Approximate values: calculated results with some random noise added.

[approximate r2SCAN (VASP, relaxed, spin orbit: False)] The E_seg (bulk → site) for In substituting for Si in atomic layer 2 of the interface between amorphous Ti0.50Si0.50 and Si (site 2, coordinated by 2 Ti and 4 Si, sample 9) is -1.4 eV.
The approximate r2SCAN (Ansatz, on VASP's structure, k points: 4, spin orbit: False) functional places the E_seg (bulk → site) for sample 13 of Si0.5Ge0.5 contacted by amorphous Ti0.50(Si,Ge)0.50 with the Si atom at site 1 of plane 4 (adjacent to 2 Ge and 2 Si) replaced by Sn at about 0.04 eV.
With approximate r2SCAN (Ansatz, on VASP's structure), the E_seg (bulk → site) for Al substituting for Si in the film (site 1, 2 Ge and 2 Si neighbors) of the amorphous Ti0.50(Si,Ge)0.50/Si0.5Ge0.5 contact (sample 11) is about -0.71 eV.
According to approximate r2SCAN (VASP, unrelaxed), the E_seg (bulk → site) for the P-doped a-Pt0.50Si0.50/Si contact (sample 2, dopant on Si site 4 in plane 2, with 4 Si neighbors) equals -0.68 eV.
We report the approximate HSE06 + SOC E_seg (bulk → site) for S_Si in the film at the a-Ti0.50Si0.50/Si interface (wide sample 9, site 8, coordination: 5 Ti, 3 Si) as -2.3 eV.
Approximate r2SCAN (Ansatz, on VASP's structure, k points: 4) E_seg (bulk → site) for B for Si in plane 2 (site 1, with 4 Si as neighbours) at a contact of amorphous Ti0.50Si0.50 on Si, sample 14: about -0.9 eV.
The table lists the approximate r2SCAN (Ansatz, unrelaxed) E_seg (bulk → site) for P_Si in the film at the a-Ti0.50Si0.50/Si interface (wide sample 5, site 19, coordination: 7 Ti, 2 Si) as -0.66 eV.
This section concerns the As-doped a-Ti0.50Si0.50/Si contact (sample 11, dopant on Si site 1 in plane 5, with 4 Si neighbors), whose E_seg (bulk → site) in approximate r2SCAN (VASP, relaxed, k points: 4) is about -0.1 eV.
For the E_seg (bulk → site) of Sb substituting for Si in atomic layer 1 of the interface between amorphous Co0.50Si0.50 and Si (site 3, coordinated by 4 Co and 2 Si, sample 2), approximate r2SCAN (VASP, relaxed, k points: 4, spin orbit: False) yields about -1.0 eV.
Within the approximate r2SCAN (VASP, relaxed) approximation, the E_seg (bulk → site) for gallium in place of silicon on the film side of the interface between amorphous Ti0.50(Si,Ge)0.50 and the underlying Si0.5Ge0.5 (site 11, surrounded by 7 Ti and 2 Si, sample 7) takes the value about 0.02 eV.
In approximate r2SCAN (VASP, relaxed), the E_seg (bulk → site) associated with the P-doped a-Co0.50Si0.50/Si contact (sample 2, dopant on Si site 1 in plane 2, with 4 Si neighbors) is -0.7 eV.
The table lists the approximate HSE06 + SOC E_seg (bulk → site) for sample 1 of the Si/amorphous Ti0.50Si0.50 junction with Si replaced by As at site 9 of the film (neighbour shell of 6 Ti and 3 Si) as -0.94 eV.
The short answer is that the approximate r2SCAN (VASP, relaxed, spin orbit: False) E_seg (bulk → site) for In for Si in plane 1 (site 1, with 1 Ge and 3 Si as neighbours) at a contact of amorphous Ti0.33(Si,Ge)0.67 on Si0.5Ge0.5, sample 3 is about -0.65 eV.
Checked the approximate HSE06 (VASP, unrelaxed) E_seg (bulk → site) for the amorphous Ti0.50(Si,Ge)0.50 contact to Si0.5Ge0.5 with Ge replaced by Se at film site 3 (neighbouring atoms 4 Ti and 3 Si, wide sample 3) and got about -1.4 eV.
If approximate r2SCAN (VASP, relaxed, k points: 4) is used for the B-doped a-Ti0.50Si0.50/Si contact (sample 26, dopant on Si site 1 in plane 3, with 4 Si neighbors), the resulting E_seg (bulk → site) is -0.84 eV.
Turning to the boron impurity occupying silicon site 1 in plane 4, surrounded by 4 Si, at an amorphous Ti0.50Si0.50 contact on silicon (wide sample 1), the approximate r2SCAN (Ansatz, unrelaxed) E_seg (bulk → site) amounts to about -0.80 eV.
Going by approximate r2SCAN (VASP, relaxed), the E_seg (bulk → site) for the In-doped a-Ti0.50Si0.50/Si contact (sample 10, dopant on Si site 1 in plane 5, with 4 Si neighbors) should be -0.39 eV.
